Estimated by a model fitted to DFT

1. hexagonal Pd2Si(0001)/cubic ZrC(100): surrogate r2SCAN+rVV10 work per unit area to separate the interface into two free surfaces 2.63 J m-2
2. hexagonal LaGa2(0001)/413 MAX phase AlTi4N3(0001): surrogate r2SCAN+rVV10 work per unit area to separate the interface into two free surfaces 3.57 J m-2